Q: What does ML-DFT-HSE06 give for B19 CdMg?
A: The predicted band gap is 0.00 eV.

Task: estimate the ML-DFT-HSE06 result for Li2NiPd2O6 in P21/c.
Answer: predicted band gap 2.57 eV

Q: What does ML-DFT-HSE06 give for CuSnO3 (copper stannate) in Pnma?
A: The predicted band gap is 3.18 eV.

Q: What does ML-DFT-HSE06 give for N2PSbY4 in P2/m?
A: The predicted band gap is 0.00 eV.

Q: What does ML-DFT-HSE06 give for Sc3Co3Ge2P in P-62m?
A: The predicted band gap is 0.00 eV.

Task: estimate the ML-DFT-HSE06 result for Mo2NiO6 in Pbcn.
Answer: predicted band gap 1.60 eV

Q: What does ML-DFT-HSE06 give for Ca3GePt3 in C2/m?
A: The predicted band gap is 0.00 eV.

Task: estimate the ML-DFT-HSE06 result for Ca2Cl2NPbSi in C2/c.
Answer: predicted band gap 0.62 eV

Task: estimate the ML-DFT-HSE06 result for MoPt12W5 in P-62m.
Answer: predicted band gap 0.00 eV

Task: estimate the ML-GW (G₀W₀@r²SCAN) result for Al3CaN5Si in P21.
Answer: predicted band gap 5.59 eV

Task: estimate the ML model of an optimally tuned hybrid with spin-orbit coupling result for Zr2BePt5Se11 in I41/a.
Answer: predicted band gap 1.05 eV

Task: estimate the ML-G0W0 with spin-orbit coupling result for B4CKN3 in Pmm2.
Answer: predicted band gap 2.62 eV

Q: What does ML-DFT-HSE06 give for Ca2FGa2N2Na in P4/nmm?
A: The predicted band gap is 0.00 eV.

Task: estimate the ML-DFT-HSE06 result for blue vitriol (CuSO4·5H2O).
Answer: predicted band gap 4.59 eV

Task: estimate the ML-DFT-HSE06 result for Ca3O4Sr in Cmmm.
Answer: predicted band gap 5.11 eV

Q: What does ML-DFT-HSE06 give for CaV2O6·4H2O in P-1?
A: The predicted band gap is 4.64 eV.